crystal; space group; method; predicted band gap [eV]
Pb3Mo2O9; R-3m; ML-r²SCANh; 3.2
Ba3MnZn3Ni3AsO11; P4/mmm; ML-r²SCAN+U; 0.0
Sr4Li2La8Tl2O21; P-1; ML-DFT-r2SCAN; 2.1
Y3GeC; Pm-3m; ML-r²SCAN+rVV10; 0.0